Machine-learning estimates, not calculations

* diamond, nearest-neighbour pair of the W-on-C substitution and Be at a site normally held by C: ML-estimated HSE06 (remark: shallow levels aren't counted) ε(+2/+1) above the valence band maximum 0.23 eV
* hexagonal GaN, Ge_Ga substitutional defect and Y substituting for Ga on neighbouring sites: ML-predicted HSE06 binding energy evaluated at the conduction band's bottom 0.06 eV
* alpha-quartz SiO2 (P3221), single P atom replacing Si immediately neighbouring interstitial C: ML-estimated HSE06 (remark: shallow levels aren't counted) transition level above valence band (+3/+2) 1 eV
* 4H-SiC, first-neighbour pair formed by the Te-on-C substitution and a single F interstitial: surrogate HSE06 (remark: shallow levels aren't counted) distance of the +1/-1 level below the conduction band 0.34 eV
* β-Si3N4, Si on N's site next to Sn on Si's site: estimated HSE06 (remark: shallow levels aren't counted) position of the -1/-3 level above the VBM 4.99 eV
* bulk hexagonal BN, sodium at a boron site beside substitutional carbon on the boron sublattice: ML-HSE06 (remark: shallow levels aren't counted) 0/-1 thermodynamic level (from VBM) 1.92 eV
* zinc-blende InP (F-43m), Ga in place of one In atom next to a V_P vacancy: estimated HSE06 (remark: shallow levels aren't counted) +1/-1 thermodynamic level below the CBM 0.16 eV
* zinc-blende GaP, Sn(i), q = 0: ML-r2SCAN migration barrier 0.86 eV